Estimates, from a fitted model

Columns: ML-estimated enthalpy of formation [eV/atom]; ML-estimated atomic volume [Å³ per atom]
BrEr3O4 | -3.70 16.4
GeSb3.8Bi0.2Te7 | -0.16 31
Nb2C3 | -0.48 10.4
ZrNb2 | -0.05 19.8
K0.8Ta0.2P0.83 | -0.66 29
Al0.8In0.2Sb | -0.23 30
Tl6TeSe12 | -0.20 29
YNiPd3 | -0.61 16.2
ScBi | -0.89 27
Na2MgBr4 | -1.85 28
Gd0.95Y0.05CoO2.968 | -2.61 10.6
Lu2Se3 (lutetium(III) selenide) | -2.02 27
TbTiO3 | -3.58 11.7
MoSiO4 | -2.51 10.4
Ca2O | -2.14 25
BeO6 | -0.57 12.2